Learned estimates of DFT results for materials that may not exist

Nb2 O8 Sr3 (C2/m, no. 12) (absolute temperature 300 K) was studied in ML-r²SCAN, where its lattice thermal conductivity κ_l in the c direction equals 2.75 W m-1 K-1.
Within ML-r²SCAN, O5 Sc2 Zr1 (Pnnm, no. 58) (absolute temperature 300 K) is found to have a lattice thermal conductivity κ_l in the c direction of 5.7 W m-1 K-1.
Mn3 O8 Ta2 (I41/a, no. 88) (absolute temperature 300 K) was studied in ML-r2SCAN+U+rVV10, where its lattice thermal conductivity κ_l in the c direction equals 1.72 W m-1 K-1.
Ba2 Cu5 S6 Y1 (C2/m, no. 12) (absolute temperature 300 K) was studied in ML-r²SCAN, where its lattice thermal conductivity κ_l in the c direction equals 1.06 W m-1 K-1.
CsKCd2As2 (P-3m1) (at 300 K) was studied in ML-r2SCAN+rVV10, where its lattice thermal conductivity κ_l in the c direction equals 0.72 W m-1 K-1.
Within ML-r2SCAN+rVV10, HgSrSe2 (P3m1) (at 300 K) is found to have a lattice thermal conductivity κ_l in the c direction of 0.64 W m-1 K-1.
Within ML-r²SCAN, Be3 Se1 Te3 Zn1 (P63mc, no. 186) (absolute temperature 300 K) is found to have a lattice thermal conductivity κ_l in the c direction of 19.7 W m-1 K-1.
Mg3 Mn2 O9 Ti1 (P-3m1, no. 164) (absolute temperature 300 K) was studied in ML-r2SCAN+U, where its lattice thermal conductivity κ_l in the c direction equals 7.1 W m-1 K-1.
Within ML-r2SCAN+rVV10, VS3 (P21/m) (at 300 K) is found to have a lattice thermal conductivity κ_l in the c direction of 1.45 W m-1 K-1.
H6 K2 O6 Pb1 (R-3, no. 148) (absolute temperature 300 K) was studied in ML-r²SCAN, where its lattice thermal conductivity κ_l in the c direction equals 1.99 W m-1 K-1.
I12 K2 Mo1 Re1 Tl2 (P21/c, no. 14) (absolute temperature 300 K) was studied in ML-r2SCAN+rVV10, where its lattice thermal conductivity κ_l in the c direction equals 0.310 W m-1 K-1.
Rb4Cu2HgO4 (Pmna) (at 300 K) was studied in ML-r2SCAN+U, where its lattice thermal conductivity κ_l in the c direction equals 0.65 W m-1 K-1.
Y2S3 (Fddd) (at 300 K) was studied in ML-r2SCAN+rVV10, where its lattice thermal conductivity κ_l in the c direction equals 4.3 W m-1 K-1.
Within ML-r²SCAN, Al2 C1 O7 Sr2 (P21, no. 4) (absolute temperature 300 K) is found to have a lattice thermal conductivity κ_l in the c direction of 2.27 W m-1 K-1.
Within ML-r2SCAN+rVV10, Na1 Rb1 Se3 Th1 (Cmcm, no. 63) (absolute temperature 300 K) is found to have a lattice thermal conductivity κ_l in the c direction of 1.38 W m-1 K-1.
Within ML-r²SCAN, KIn(SeO4)2 (R-3) (at 300 K) is found to have a lattice thermal conductivity κ_l in the c direction of 0.69 W m-1 K-1.